Machine-learning estimates, not calculations

Crystal, Space group, System, Method, Remark, Result
zircon-type HfSiO4, -, Mg(Hf)–S(O) center, estimated HSE06 hybrid DFT, -, pairing energy for Mg(Hf)^× + S(O)^•••• ⇌ (Mg(Hf)-S(O))^•••• (positive = bound) 3.78 eV
ZrO2, P42/nmc, "Hf migration by the interstitial mechanism, tetragonal, charge +4", ML-r2SCAN meta-GGA, -, migration barrier 2.51 eV
cubic Y2O3, -, Zn(Y)–H(i) center, estimated HSE06 hybrid DFT, -, pairing energy for Zn(Y)′ + H(i)′ ⇌ (Zn(Y)-H(i))′′ (positive = bound) -0.03 eV
ZnO, -, Be(Zn)–Mg(Zn) center, ML-estimated HSE06 hybrid DFT, -, pairing energy for Fermi energy at the conduction band edge (positive = bound) -0.01 eV
Si2N2O, Cmc21, interstitial K next to interstitial O, estimated HSE06 hybrid DFT, shallow levels aren't counted, E(0/1-) - E_VBM 2.19 eV
monoclinic HfO2, -, Hf(O)–Fe(i) center, estimated HSE06 hybrid DFT, -, pairing energy for Fermi energy at mid-gap (positive = bound) 0.35 eV
bixbyite In2O3, "Ia-3, No. 206", "selenium diffusing interstitially, q = +2", estimated r2SCAN meta-GGA, -, migration barrier 1.36 eV
bulk 2H-MoS2, "P6_3/mmc, No. 194", "phosphorus diffusing interstitially, q = +3", surrogate r2SCAN meta-GGA, -, migration barrier 1.39 eV